Within ML-r²SCAN+rVV10 with HSE06 band edges, R-3m PtCoO2(01-12) on Ia-3 Lu2O3(100) (remark: this method failed a lab check) is found to have a φ_Bn of 3.3 eV.
Within ML-r²SCAN with HSE06 band edges, the HfPt3/Ge(100) contact (remark: this method failed a lab check) is found to have a φ_Bn of 0.6 eV.
Within ML-r²SCAN+rVV10 with HSE06 band edges, cubic Ar(111) contacted by tetragonal Ta2B(101) (remark: this method failed a lab check) is found to have a φ_Bn of 2.4 eV.
Within ML-r²SCAN, amorphous SiO2/HfO2 with an oxide layer of 50% Sn and 50% Zr (remark: a learned potential made the glass; this method failed a lab check; the HfO2 is largely crystalline) is found to have a V_t shift of -0.10 V.